Machine-learning estimates, not calculations

orthorhombic CaAg(001)/cubic Ge(110) junction
functional: estimated r2SCAN+rVV10
remark: this method failed a lab check: work of separation
work of separation W_sep: 2 J m⁻²

cubic FeNi3(111)/bcc V(110) junction
functional: estimated r2SCAN+rVV10
work of separation W_sep: 5.5 J m⁻²

tetragonal BaS3(001)/cubic KCl(100) junction
functional: estimated r2SCAN+rVV10
work of separation W_sep: 0.2 J m⁻²

tetragonal ZrAl3(001)/trirutile MgSb2O6(001) junction
functional: estimated r2SCAN+rVV10
remark: this method failed a lab check: work of separation
work of separation W_sep: 4.4 J m⁻²

tetragonal Mn2Au(103)/hexagonal Zr(0001) junction
functional: estimated r2SCAN+rVV10
work of separation W_sep: 3.4 J m⁻²

Fm-3m Pt(110) on P-4m2 InGaP2(112) [zincblende (110)]
functional: estimated r2SCAN+rVV10
remark: this method failed a lab check: work of separation
work of separation W_sep: 3.6 J m⁻²

P-3m1 MgCl2(0001) on Fm-3m K2Pt(111)
functional: estimated r2SCAN+rVV10
work of separation W_sep: 0.2 J m⁻²

WC-type ZrTe(11-20)/rhombohedral Al4C3(0001) junction
functional: estimated r2SCAN+rVV10
remark: this method failed a lab check: work of separation
work of separation W_sep: 0.8 J m⁻²

P63mc CdSe(0001)A on Fm-3m SrCl2(111)
functional: estimated r2SCAN+rVV10
work of separation W_sep: 0.6 J m⁻²

La(111)/RhSi(001)
functional: estimated r2SCAN+rVV10
remark: this method has passed no lab check, and failed one on pairs that react
work of separation W_sep: 3 J m⁻²

hexagonal NbSi2(0001)/orthorhombic Si2CN4(100) junction
functional: estimated r2SCAN+rVV10
remark: this method failed a lab check: work of separation
work of separation W_sep: 1.7 J m⁻²

P63/mmc Ti2GaC(0001) on I4mm BaSrTi2O6(100) [perovskite (110)]
functional: estimated r2SCAN+rVV10
remark: this method failed a lab check: work of separation
work of separation W_sep: 2.8 J m⁻²